Machine-learning estimates, not calculations

When CuAl(001) covered by TiN(100) is calculated with estimated r²SCAN+rVV10, the work of separation W<sub>sep</sub> is 1.62 J m-2. We ran estimated r²SCAN+rVV10 on P4/mbm YB4(100) on I4/mmm Dy2O2Te(102) (remark: this method failed a lab check: work of separation) and found that its work of separation W<sub>sep</sub> is 1.95 J m-2. When SrF<sub>2</sub>(111) covered by Cu<sub>3</sub>Sn(021) is calculated with estimated r²SCAN+rVV10 (remark: this method failed a lab check: work of separation), the work of separation W<sub>sep</sub> is 0.38 J m-2. We ran estimated r²SCAN+rVV10 on Cmcm ZrTe5(010) on Im-3m Mo(110) and found that its work of separation W<sub>sep</sub> is 1.84 J m-2. When K<sub>2</sub>S<sub>3</sub>(100) covered by Yb<sub>3</sub>Si<sub>5</sub>(10-11) is calculated with estimated r²SCAN+rVV10 (remark: this method failed a lab check: work of separation), the work of separation W<sub>sep</sub> is 1.46 J m-2. We ran estimated r²SCAN+rVV10 on RbCl(100) covered by MgF<sub>2</sub>(100) and found that its work of separation W<sub>sep</sub> is 0.37 J m-2. When InAs(110) covered by CoSi(110) is calculated with estimated r²SCAN+rVV10 (remark: this method failed a lab check: work of separation), the work of separation W<sub>sep</sub> is 1.47 J m-2. When an Y(0001) coating on fluorite-structured SrF<sub>2</sub>(110) is calculated with estimated r²SCAN+rVV10 (remark: this method failed a lab check: a work of adhesion's change between two substrates), the work of separation W<sub>sep</sub> is 0.82 J m-2. When a Cr(110) coating on zabuyelite-structured Li<sub>2</sub>CO<sub>3</sub>(001) is calculated with estimated r²SCAN+rVV10 (remark: this method failed a lab check: a work of adhesion's change between two substrates), the work of separation W<sub>sep</sub> is 0.44 J m-2. We ran estimated r²SCAN+rVV10 on GeSb<sub>2</sub>Te<sub>4</sub>(0001) covered by tetragonal YSi<sub>2</sub>(103) (remark: this method failed a lab check: work of separation) and found that its work of separation W<sub>sep</sub> is 0.48 J m-2. When tetragonal PbTiO<sub>3</sub>(100) covered by Sn(101) is calculated with estimated r²SCAN+rVV10 (remark: this method failed a lab check: work of separation), the work of separation W<sub>sep</sub> is 0.58 J m-2. When Fm-3m Cu(100) on P42/mnm RuO2(100) is calculated with estimated r²SCAN+rVV10, the work of separation W<sub>sep</sub> is 1.99 J m-2.